Machine-learning estimates, not calculations

When Pm$\bar{3}$m ScPt$_3$ (100) covered by P4/mmm MnPt (001) is calculated with estimated r2SCAN+rVV10, the work of separation is 5.35 J/m².
When P4$_2$/mnm MnO$_2$ (100) covered by F$\bar{4}$3m GaSb (100) is calculated with estimated r2SCAN+rVV10, the work of separation is 1.26 J/m².
When Pm$\bar{3}$m NbO (100) covered by Pm$\bar{3}$m LiTl (100) is calculated with estimated r2SCAN+rVV10, the work of separation is 1.84 J/m².
When Zr-terminated 211 MAX-type Zr$_2$SnC (0001) with a La (001) overlayer is calculated with estimated r2SCAN+rVV10 (remark: this method has passed no lab check, and failed one on pairs that react), the work of separation is 2.32 J/m².
When C2/c SrAl$_4$O$_7$ (100) covered by Fd$\bar{3}$m LaRu$_2$ (111) is calculated with estimated r2SCAN+rVV10 (remark: this method failed a lab check: work of separation), the work of separation is 1.57 J/m².
When R$\bar{3}$ YI$_3$ (0001) covered by Fm$\bar{3}$m Co (100) is calculated with estimated r2SCAN+rVV10 (remark: this method failed a lab check: work of separation), the work of separation is 0.43 J/m².
When Fm$\bar{3}$m Li$_2$Te (110) covered by F$\bar{4}$3m YNiBi (110) is calculated with estimated r2SCAN+rVV10, the work of separation is 1.18 J/m².
When P6$_3$/mmc MoS$_2$ (0001) covered by C2/m Pt$_3$Si (11$\bar{1}$) is calculated with estimated r2SCAN+rVV10 (remark: this method failed a lab check: work of separation), the work of separation is 1.14 J/m².
We ran estimated r2SCAN+rVV10 on P6/mmm ThNi$_2$ (0001) covered by I4/mcm Mo$_5$Si$_3$ (100) and found that its work of separation is 4.53 J/m².
When Pnma SrNbO$_3$ (100) covered by Pm$\bar{3}$m HoRh (110) is calculated with estimated r2SCAN+rVV10, the work of separation is 2.46 J/m².
When Sc(0001) on LaPO4(010) (monazite structure) is calculated with estimated r2SCAN+rVV10 (remark: this method failed a lab check: a work of adhesion's change between two substrates), the work of separation is 1.11 J/m².
We ran estimated r2SCAN+rVV10 on R$\bar{3}$c Zr$_3$O (11$\bar{2}$3) covered by P6$_3$/mmc V$_2$AlC (0001) and found that its work of separation is 4.11 J/m².
We ran estimated r2SCAN+rVV10 on FeSi-type CoSi (110) with an Al (001) overlayer (remark: this method has passed no lab check, and failed one on pairs that react) and found that its work of separation is 2.43 J/m².
When I4/mmm MoSi2(101) on Pm-3m VIr3(111) is calculated with estimated r2SCAN+rVV10, the work of separation is 4.55 J/m².
We ran estimated r2SCAN+rVV10 on Fd-3m LaRh2(110) on F-43m AlSb(110) (remark: this method failed a lab check: work of separation) and found that its work of separation is 2.17 J/m².
When P4$_2$/mnm IrO$_2$ (110) covered by Pm$\bar{3}$m TmAu (100) is calculated with estimated r2SCAN+rVV10, the work of separation is 5.07 J/m².